Neural-network predictions for possibly hypothetical materials

formula	symmetry	system	functional	remark	result
ScLa2As9Se18	C2/m, monoclinic	temperature: 300	ML-DFT-r2SCAN	-	mean lattice thermal conductivity with one isotope of each element at 300 K by the Boltzmann equation in r2SCAN 0.84 W/(m K)
cubic MgPd(100)/orthorhombic Ba3P4(100), lattice match 3	-	-	ML-r2SCAN+rVV10 with HSE06 band edges	this method failed a lab check	electron barrier 0.38 eV